Within ML-r²SCAN, a (100) slab of Au1 Si1 in Pnma, No. 62 is found to have an O adsorption energy (r2SCAN) of -0.35 eV.